Estimates, from a fitted model

Table. ML-estimated highest optical phonon frequency [cm^-1].
Li0.27Na0.73VO3: 999
GdCoO3: 669
AgCo(SeO4)2 (space group C2/m): 943
Mg0.8Zn0.2V2O5: 1021
Nd3InO3: 452
InSnTe: 166
Gd3NbO7: 840
BaCoGe: 261
WI5 (space group C2/m, no. 12): 222
GeC12: 1329
O7SnY2Zr: 787
Ca2CdMoO6: 778
CoAsO4: 928
Cs5ReF9: 466
Li3C5Se4N5: 2300
YMoO3 (space group P63cm, no. 185): 660
Ce0.15Eu0.85Zn2Ge2: 237
Si0.97Ge0.03: 523
NbBr2O: 645
Mg2CdP2: 315
O0.03N0.97: 2504
Cs2KSb: 114
Sr0.08Ba1.92NiWO6: 826
Ba2CuS6W: 452